These calculated values have been blurred a little, so none is exact.

Modelling S incorporated on As or P sites at the In₀.₅Ga₀.₅P/GaAs(001) heterojunction interface (1.56×10¹⁴ per cm²) with approximate r2SCAN, one finds that the energy difference ΔE (As site in the bulk-like region of GaAs minus main interfacial site) is 0.20 eV.
At the approximate r2SCAN level, the dopant energy on the Si lattice site in the third Si atomic layer from the interface, relative to the primary interface site for substitutional In on Ge or Si sites at the Ge/Si(110) interface (1.59×10¹⁴ per cm²) is about 0.37 eV.
System: Ga substituting for Ge or Si at the interface between Si₀.₅Ge₀.₅ and the Ge(001) substrate (1.55×10¹⁴ per cm²) (remark: the alloy is an ordered stand-in); functional: approximate HSE06; ΔE vs. main interface site (Ge site, Ge interior): -0.05 eV.
Density functional theory with approximate HSE06 puts the energy of the Ga-site substitutional defect in the first atomic layer on the GaAs side, relative to the primary interface site for Fe in place of Al or Ga at the interface of Al0.25Ga0.75As on GaAs(001) (1.56×10¹⁴ per cm²) at about 0.0 eV.
Evaluating the energy for Ga-site substitution in the second In₀.₅Ga₀.₅P atomic layer with respect to the main interfacial site for Mg replacing Al, Ga or In at the interface of In₀.₅Al₀.₅P grown on (001) In₀.₅Ga₀.₅P (1.55×10¹⁴ per cm²) with approximate HSE06 gives about 0.01 eV.
In approximate r2SCAN, the relative energy ΔE (substituting for In in InP atomic layer 7, main interface site = 0) associated with Be incorporated on Ga or In sites at the In₀.₅Ga₀.₅As/InP(001) heterojunction interface (1.43×10¹⁴ per cm²) is about 0.27 eV.
Modelling the Si₀.₇₅Ge₀.₂₅/Si(110) heterojunction with Mg on an interfacial Ge or Si site (1.19×10¹⁴ per cm²) (remark: another sort of site lies lower; the alloy is an ordered stand-in) with approximate HSE06, one finds that the energy difference, interfacial interstitial minus principal interface site is 0.0 eV.
With the approximate r2SCAN functional, the substitutional dopant energy in the sixth silicon atomic layer from the interface, referenced to the primary interface site for the Si₀.₅Ge₀.₅/Si(001) heterojunction with Ga on an interfacial Ge or Si site (1.69×10¹⁴ per cm²) (remark: the alloy is an ordered stand-in) works out to 0.24 eV.
Turning to Mg replacing Al, Ga or In at the interface of In₀.₅Al₀.₅P grown on (001) In₀.₅Ga₀.₅P (1.55×10¹⁴ per cm²), the approximate r2SCAN energy difference ΔE (Al site in the bulk-like region of In₀.₅Al₀.₅P minus main interfacial site) amounts to about 0.14 eV.
Note on Al in place of Ge at the interface of GaAs on Ge(001) (1.55×10¹⁴ per cm²): ΔE vs. main interface site (Ge site, Ge interior) with approximate r2SCAN is about 0.7 eV.
The approximate r2SCAN number for the energy for As-site substitution in the second GaAs atomic layer with respect to the main interfacial site of Te incorporated on the As sublattice at the In₀.₂₅Ga₀.₇₅As-on-GaAs(001) interface (1.56×10¹⁴ per cm²) is 0.0 eV.
The predicted energy for Si-site substitution in the second Si₀.₅Ge₀.₅ atomic layer with respect to the main interfacial site for N in place of Ge or Si at the interface of Si0.5Ge0.5 on Ge(001) (1.55×10¹⁴ per cm²) (remark: another sort of site lies lower; the alloy is an ordered stand-in), using approximate HSE06, is about -0.04 eV.
The predicted energy of an interstitial in bulk Si relative to the main interface site for Li as an interstitial at the interface of Si0.75Ge0.25 on Si(110) (1.19×10¹⁴ per cm²) (remark: the alloy is an ordered stand-in), using approximate r2SCAN, is about 0.07 eV.
For the interstitial site energy in the bulk-like region of Si₀.₂₅Ge₀.₇₅, referenced to the main interfacial site of interstitial Li at the Ge/Si₀.₂₅Ge₀.₇₅(001) interface (1.59×10¹⁴ per cm²) (remark: the alloy is an ordered stand-in), approximate r2SCAN yields about -0.05 eV.
Entry for Se_Ge at the GaAs/Ge(001) heterointerface (1.55×10¹⁴ per cm²): approximate r2SCAN E(Ge site, 7th Ge atomic layer) − E(main interface site) = 0.37 eV.
The entry for Mn incorporated on Ga or In sites at the In₀.₂₅Ga₀.₇₅N/GaN(0001) heterojunction interface (2.85×10¹⁴ per cm²) (remark: a nearly equal site gives another shift) records the approximate r2SCAN E(Ga site, 5th atomic layer of GaN) − E(main interface site) as 0.15 eV.
For the energy of the Si-site substitutional defect in the first atomic layer on the Si₀.₅Ge₀.₅ side, relative to the primary interface site of the Si₀.₅Ge₀.₅/Si(111) heterojunction with Mg on an interfacial Ge or Si site (1.95×10¹⁴ per cm²) (remark: the alloy is an ordered stand-in), approximate r2SCAN yields 0.0 eV.
For S in place of As at the interface of In0.5Al0.5As on In0.5Ga0.5As(001) (1.44×10¹⁴ per cm²), we find the approximate HSE06 energy of the As-site substitutional defect in the first atomic layer on the In₀.₅Ga₀.₅As side, relative to the primary interface site to be 0.03 eV.
